Estimates, from a fitted model

# ML-estimated formation enthalpy [eV per atom]; ML-estimated volume per atom [Å^3]; ML-estimated linear thermal expansion coefficient [×10⁻⁶ K⁻¹]
Zr₀.₆Ge₀.₄N₀.₉₃₅, -1.2 13.03 7.6
Tm₅Ru₂, -0.41 24.0 11.5
ErOBr, -3.3 20.0 16.7
Ta₃As₂Se₅, -0.77 19.65 9.9
In2Cr3, 0.07 16.52 14.9
Cr₃Ni, 0.04 11.73 10.4
NbCo₂Ge, -0.39 13.01 10.3
KCo₂, 0.23 20.0 24.1
Li₃LaN₂, -0.8 12.68 15.5
P₇Pd₃, -0.44 16.89 8.7
HfBr₂.₉₃Cl₀.₃, -1.6 30.7 26.3
Ni₃Al₂(GeO₄)₃, -2.2 9.78 7.5
Ag3Ge, 0.03 16.89 22.7
FeS₁.₀₆₄O₀.₂₆₆, -0.70 16.47 17.7
Sb₂Ga₄O₉, -1.9 12.93 9.0
CaEr₂O₄, -3.7 13.68 10.9